# Learned estimates of DFT results for known or invented materials (not calculations)

ML-HSE06 hybrid DFT gives BaSrCa2Mg2H12 (space group P21, No. 4) a high-frequency dielectric constant ε∞ of 3.96.
ML-r2SCAN meta-GGA gives Ba3(BO3)As (space group P63/mmc, No. 194) a high-frequency dielectric constant ε∞ of 4.89.
ML-r2SCAN meta-GGA predicts that Y2Mg3Ge3O12 (space group I41/acd, No. 142) has a high-frequency dielectric constant ε∞ of 3.42.
ML-HSE06 hybrid DFT gives tin silicide (SnSi23) (space group P3m1, No. 156) a high-frequency dielectric constant ε∞ of 11.5.
ML-HSE06 hybrid DFT predicts that lanthanum scandium telluride (LaScTe3) (space group Pnma, No. 62) has a high-frequency dielectric constant ε∞ of 10.4.
ML-r2SCAN meta-GGA gives NaTe2O6 (space group P212121) a r2SCAN electronic dielectric constant of 4.47.
ML-r2SCAN meta-GGA gives SiSn8Ge3S16 (space group P21/c) a r2SCAN electronic dielectric constant of 7.89.
ML-r2SCAN and r2SCAN+rVV10 gives Ga2Pb5O5·2H2O (space group C2/c, No. 15) a high-frequency dielectric constant ε∞ of 5.04.